Estimated by a model fitted to DFT

ML-predicted r2SCAN+rVV10 gives Pm-3m TaIr3(110) on P63/mmc Ti2GaC(0001) a work of interfacial separation of 6.1 J m-2. ML-predicted r2SCAN+rVV10 predicts that a RbTmS2 (10-14)/Th2N2Te (103) junction has a work of interfacial separation of 1.2 J m-2.